Surrogate-model predictions

HfO2 (P21/c), +5 state of diffusing As interstitials, monoclinic / estimated r2SCAN / migration barrier 2.83 eV
4H-SiC (P63mc), O at a site normally held by C immediately neighbouring a single Zn atom replacing C / estimated HSE06 / binding energy (positive if they attract) (between neutral defects) 4.06 eV